Calculated results with some random noise added

At the approximate hybrid DFT (HSE06) level, P(C)–Al(C) in carbon (C) (space group Fd-3m, #227) shows an association energy (positive if bound) for neutral defects of 3.48 eV. According to approximate hybrid DFT (HSE06), F(i)–Al(Ga) in IGZO (InGaZnO4) (space group P2/m, #10) (long-range-ordered alloy) (remark: Al_Ga–F_i can rearrange into a lower defect) has a (0/1−) charge transition level above the VBM of 1 eV. At the approximate hybrid DFT (HSE06) level, V(N)–Be(B) in c-boron nitride (remark: v_N can rearrange into a lower defect) shows an association energy (positive if bound) for neutral defects of 5.99 eV. According to approximate hybrid DFT (HSE06), Sr(La)–Hf(Al) in rhombohedral LAO (space group R-3c, #167) has a (2+/1+) charge transition level above the VBM of -0.4 eV. According to approximate hybrid DFT (HSE06), interstitial manganese diffusion in tetragonal STO (+2 charge state, unpaired electrons: 3) (remark: If the spin changes on the way, to 5 unpaired electrons, the barrier in r2SCAN in the smaller cell could be as low as 1.53 eV) has a ΔEm for 3D migration of 2.16 eV. According to approximate hybrid DFT (HSE06), N(O)–C(O) in m-hafnia (remark: a level of C_O–N_O may be missing) has an association energy (positive if bound) for C(O)[3+] + N(O)[1−] -> (C(O)–N(O))[2+] of 2.72 eV. At the approximate hybrid DFT (HSE06) level, a defect pair of a vanadium dopant on a silicon site and a germanium dopant on a silicon site in 4H-silicon carbide (space group P63mc, #186) shows an association energy (positive if bound) for neutral defects of -0.15 eV. At the approximate hybrid DFT (HSE06) level, Zn on Si's site next to a vacancy of Si in diamond cubic Si (space group Fd-3m) shows an association energy (positive if bound) for Zn(Si)[2−] + V(Si)[0] -> (Zn(Si)–V(Si))[2−] of 1.54 eV.